Task: estimate the ML-r²SCAN+U result for SrHgCu2F8 (I212121).
Answer: bulk modulus 66 GPa

Task: estimate the ML-r²SCAN result for PaV₅Sn₂ (P4/mmm, #123).
Answer: bulk modulus 108 GPa

Task: estimate the ML-r²SCAN result for CsRb₇AgAuO (Cmcm, #63).
Answer: bulk modulus 8.1 GPa

Q: What does ML-r²SCAN give for ordered HfRhSb₀.₅As₀.₅ (Pm, #6)?
A: The bulk modulus is 156 GPa.

Task: estimate the ML-r²SCAN result for Ta₂Fe₃Be (R-3m, #166).
Answer: bulk modulus 192 GPa

Q: What does ML-r²SCAN give for PrCo₅Si₃IrPd₃ (R-3m, #166)?
A: The bulk modulus is 171 GPa.

Q: What does ML-r²SCAN give for Co(C5F3O2N2)(N3) (P21/c)?
A: The bulk modulus is 14.8 GPa.

Task: estimate the ML-r²SCAN result for Y₄Mg₁₂Ag₃Sn (P2₁/m, #11).
Answer: bulk modulus 51.3 GPa

Task: estimate the ML-r²SCAN result for Al₂B₂C₃ (C222₁, #20).
Answer: bulk modulus 176 GPa

Q: What does ML-r²SCAN give for Ni₂TaZn (P4/mmm, #123)?
A: The bulk modulus is 197 GPa.

Q: What does ML-r²SCAN give for Sr₂MgGa₄Al₃ (P-4m2, #115)?
A: The bulk modulus is 56 GPa.

Q: What does ML-r²SCAN give for Sr₁₂Ca₂Ge₇Te₆S₁₀ (P2₁2₁2₁, #19)?
A: The bulk modulus is 41.8 GPa.

Task: estimate the ML-r²SCAN result for TbHg3 (P63/mmc).
Answer: bulk modulus 70 GPa

Task: estimate the ML-r²SCAN+rVV10 result for Y₂C₂Se (Pnma, #62).
Answer: bulk modulus 92 GPa

Task: estimate the ML-r²SCAN+rVV10 result for Au₈Cu₈Zn₈Sn₇ReS₃₂ (I-4, #82).
Answer: bulk modulus 77 GPa

Q: What does ML-r²SCAN+rVV10 give for C₁₀H₁₂Cl₁₀S₈ (P-1, #2)?
A: The bulk modulus is 11.2 GPa.